a-Co-Ni-C (14 at.% Ni and 6 at.% C, balance Co) by ML-DFT (r2SCAN) (remark: a learned potential made the glass) → E_form 0.2 eV/atom
Na₆Hf₆Te₂O₁₉ (space group P1̄, triclinic), 300 K by ML-DFT (r2SCAN) → lattice thermal conductivity κl in the absence of isotopic disorder 2.0 W/mK